Estimates, from a fitted model

Columns: ML-estimated band gap [electron-volts]; ML-estimated formation energy [eV atom⁻¹]; ML-estimated thermal conductivity [W/(m K)]; ML-estimated bulk modulus K [GPa]; ML-estimated volume per atom [Å³ per atom]
Zn0.6Cd1.4SeS, 2.27 -0.80 3.81 60 24.9
Cs3Sb0.5Bi1.5Cl9 (P321, #150), 2.89 -1.60 0.291 13.7 33.6
Lu0.2Dy0.8VO4 (I41/amd, #141), 3.66 -3.17 6.9 133 13.34
LiAl2AgS4, 3.70 -1.22 1.59 59 20.4
LiMg2AlO4, 7.77 -3.11 10.9 148 8.95
ScCu0.9K0.1S2, 1.71 -1.55 2.16 79 18.37
CrSe3, 0.51 -0.49 2.48 39.7 21.0
MgPt6O7, 0.93 -0.78 8.7 238 11.80
Hf0.96Ta0.04S3, 1.89 -1.50 4.21 45.4 20.4
LiAg3TiS4, 2.07 -0.78 0.76 41.0 21.7
CdNi2F6 (P-31m, #162), 5.58 -2.28 3.88 96 12.11
Yb0.5Er0.5FeO3, 1.97 -2.81 3.72 169 11.19
Sr(SbS2)2, 1.78 -0.88 0.96 28.6 25.7
C2/m Hg3Au2(OCl4)2, 2.20 -0.51 0.72 21.1 24.7
K3Ga2V3O12, 2.93 -2.39 2.48 49.2 15.03
RbPrAsP3O11, 5.25 -2.62 1.60 53 14.22
Pr2GaTaO7, 4.22 -3.30 1.67 164 12.75
RbYSe1.98S0.02, 3.19 -2.00 2.20 39.5 30.2
Mo2S3O, 1.86 -1.14 28.3 65 16.71
VS1.8Te0.2, 0.38 -0.93 2.01 52 18.11
Mo0.8W0.2Se2, 1.54 -0.76 24.3 47.1 20.1
Fe8RuS8, 0.48 -0.53 3.07 87 15.28
Zn0.85S0.4In0.15P0.6, 1.75 -0.59 3.03 73 19.81
Cs3Sb1.9Bi0.1Cl9, 2.89 -1.59 0.365 13.5 33.2